Sr6GaSn2 (P-62m) by ML-r²SCAN => Im ε_inter at ħω = 5 eV 4.16
orthorhombic HoGa5NiSn2Au7 (Pmm2) by ML-r²SCAN => Im ε_inter at ħω = 5 eV 5.41
tetragonal Mg2RhIrSi4 (P-4m2) by ML-r²SCAN => Im ε_inter at ħω = 5 eV 10.6
monoclinic CaRhAl11 (C2/m) by ML-r²SCAN => Im ε_inter at ħω = 5 eV 4.93